Machine-learning estimates (not simulated directly)

Within ML-r²SCAN+rVV10, a (11-24) slab of As1 Ba1 Pt1 in P63/mmc is found to have an electron work function of 3.36 eV.